Predictions of a model fitted to DFT (not calculations).

Ni24GeO47 (space group P1), (001)-oriented surface by ML-r²SCAN → surface energy σ 0.4 J m-2
Pd2B(010)/BaAgSb(0001) by ML-r2SCAN+rVV10 with HSE06 band edges (remark: this method failed a lab check) → φBn 0.7 eV
BaAlH5 (space group Pbcm), (111)-oriented surface by ML-r²SCAN → surface energy σ 0.4 J m-2
bilayer P2Se2S by ML-r2SCAN+rVV10 (remark: this method failed a lab check) → separation work 0.28 J m-2
YZnInSi (space group I4/mmm), (110)-oriented surface by an ML model of the study of adsorption in HSE06 (starting from r2SCAN's structures) → H adsorption energy (HSE06) -0.3 eV
crystalline Rh3Nb/hafnium oxide interface, with 4.5 O/nm² at the interface by ML-r²SCAN (remark: a learned potential made the glass; this method failed a lab check) → WF_eff 4.8 eV
sodium antimonate/KTa0.75Sb0.25O3 heterojunction on NaTa0.75Sb0.25O3(001) by an ML model of a dielectric-dependent hybrid + spin-orbit coupling (remark: this method failed a lab check) → CBM of KTa0.75Sb0.25O3 relative to NaSbO3 1.1 eV
ruthenium(0001) coating on barium oxide (110) by ML-r2SCAN+rVV10 with HSE06 band edges → φBn 0.8 eV